These calculated values have been blurred a little, so none is exact.

Within the approximate r²SCAN with HSE06 band edges approximation, the p-type Schottky barrier for AlGaAs2(110) with a Ni2Si overlayer (remark: this method failed a lab check: a barrier's change between two contacts on one III–V crystal; this method failed a lab check: a barrier's change between two nitrides or other such compounds on Si or Ge) takes the value about 0.77 eV.
The grain-boundary segregation free energy ΔG_seg for Pd alloyed with B (T = 450 K), according to approximate r2SCAN, is about -0.20 eV.
System: zirconium interstitial migration in HfO2 (hafnia) (P2_1/c, monoclinic, +2 charge state); functional: approximate HSE06; Em along [1 0 1]: about 2.0 eV.
Approximate r2SCAN puts the Em (3D) for gold-vacancy-assisted migration of gold-site magnesium in Au (gold) (Fm-3m, fcc) at about 0.60 eV.
